Estimated by a model fitted to DFT

At the estimated HSE06 level, the nearest-neighbour pair of one N atom in place of a host Si atom and an extra Na atom between lattice sites in silicon (remark: shallow levels aren't counted) shows a ε(+1/0) − E_V of 0.07 eV.

According to estimated HSE06, the Cu_Ca-N_i complex in fluorite CaF2 (remark: shallow levels aren't counted) has a -2/-4 charge-state transition energy above the VBM of 9.35 eV.

According to estimated HSE06, a single Sr atom replacing W as a nearest neighbour of the H_i defect in 2H-WSe2 in P63/mmc (remark: shallow levels aren't counted) has a -1/-2 ionization level above the VBM of 0.87 eV.

According to surrogate HSE06, the B_Si-Ni_i pair in 4H-SiC (remark: shallow levels aren't counted) has a ε(0/-1) − E_V of 1.89 eV.

At the surrogate HSE06 level, a nearest-neighbor pair of interstitial Mn and Br replacing a N atom in cubic BN (remark: shallow levels aren't counted) shows a position of the +3/+2 level above the VBM of 2.38 eV.

According to ML-HSE06, Be on Zr's site next to Mo on Zr's site in monoclinic ZrO2 (remark: shallow levels aren't counted) has a ε(-1/-2) − E_V of 3.74 eV.

At the ML-predicted HSE06 level, an empty O lattice site and an extra Ni atom between lattice sites side by side in C-type Y2O3 (remark: shallow levels aren't counted) shows a transition level above valence band (0/-1) of 5.15 eV.

According to ML-predicted HSE06, a complex of a Na_Zr substitution and Sc at a Si site in zircon, ZrSiO4 (remark: shallow levels aren't counted) has a (-2/-3) level measured from the valence band maximum of 2.22 eV.

At the ML-estimated HSE06 level, the 1NN complex of the Cr interstitial with the Sn-on-Al substitution in α-Al2O3 (remark: shallow levels aren't counted) shows an energy of the +3/+2 transition above the valence band top of 2.93 eV.

According to ML-HSE06, a nearest-neighbor pair of Sr on the Al site and Mn at an Al site in wurtzite AlN in P63mc (remark: shallow levels aren't counted) has a -1/-2 ionization level above the VBM of 3.17 eV.

At the surrogate HSE06 level, interstitial Co next to interstitial F in monoclinic HfO2 (remark: shallow levels aren't counted) shows a -1/-2 charge-state transition energy above the VBM of 5.23 eV.

At the ML-estimated HSE06 level, one Li atom in place of a host Si atom and one Ge atom in place of a host Si atom side by side in α-quartz SiO2 in P3221 (remark: shallow levels aren't counted) shows a -1/-2 ionization level above the VBM of 3.71 eV.